Machine-learning estimates, not calculations

ML-HSE06 predicts that F replacing a Si atom paired with substitutional Te on the Si sublattice in 3C-SiC (F-43m) has a binding energy for E_F pinned at the valence band's top of -0.83 eV.

surrogate HSE06 gives Al on the Hf site next to a Cu_Hf substitution in monoclinic HfO2 a binding energy of the complex formed via Al_Hf(-1) + Cu_Hf(-1) → Al_Hf–Cu_Hf(-2) of 0.59 eV.